Estimates, from a fitted model

Table. ML-estimated elastic stiffness c_33 [GPa].
TlPI4: 20.5
Mg0.056Zr0.056Al0.888N0.25As0.75: 140
NRb₃: 20.9